# Properties predicted by machine learning (not calculations)

crystal	symmetry	method	remark	predicted band gap [eV]
Ni5(TeO3)4Cl2	C2/c, monoclinic	ML-DFT-HSE06	-	4.3
Cs6O(FO3)(F3)3	R-3c, rhombohedral	ML-DFT-HSE06	-	3.5
NaErCuTaO6	R3, rhombohedral	ML-DFT-HSE06	4f levels left out	2.4
CsMo3S8	Pnma, orthorhombic	ML-DFT-HSE06	-	1.6
Sr8Fe3RuO16	I4/mmm	ML-DFT-HSE06	-	0.0
PbAcO2Br	I4mm, tetragonal	ML-DFT-HSE06	-	3.6
MoUO6	Imm2	ML-DFT-HSE06	-	3.7
NiCo2Te6	C2/m, monoclinic	ML-DFT-HSE06	-	0.0
C6H3Br3O2	P212121	ML-DFT-HSE06	-	4.3
CsAu(SeO4)2	C2/m, monoclinic	ML-DFT-HSE06	-	3.1
Ag3Bi3Mo2O8F9	P21/c	ML-DFT-HSE06	-	2.1
C8H12ClN3O	P-1	ML-DFT-HSE06	-	4.2
HfZr2Co2Ni2As4	Pm, monoclinic	ML-DFT-HSE06	-	0.0
Al2In4Ga3Au3O15	Pmc21	ML-DFT-HSE06	-	1.8
BAlF6	Fm-3m, cubic	ML-DFT-HSE06	-	10.2
B14H11Br2Cu2N5	P-1	ML-DFT-HSE06	-	3.3